ML estimates for known or invented materials.

Compound & Space group & Theory & Solar absorptance α$_{s}$ (opaque) [%] \\
\hline
La$_{4}$Al$_{3}$Sn & Pmm2 & ML-r²SCAN & 49.6 \\
Ni$_{2}$Cu$_{3}$ & R$\bar{3}$m & ML-r²SCAN & 28.3 \\
Sc$_{2}$Mn$_{5}$Ir & Pbam & ML-r²SCAN & 44.6 \\
Y3AuSn3 & P-1 & ML-r²SCAN & 49.2 \\
BaZn$_{2}$Ga$_{6}$ & Ima2 & ML-r²SCAN & 28.9 \\
MgFe15Bi6Pd2 & Cmcm & ML-r²SCAN & 39.5 \\
Sc$_{3}$NiRu$_{2}$In$_{3}$ & P$\bar{6}$2m & ML-r²SCAN & 40.5 \\
Pa$_{4}$AsSe$_{2}$S & P2/m & ML-r²SCAN & 46.0 \\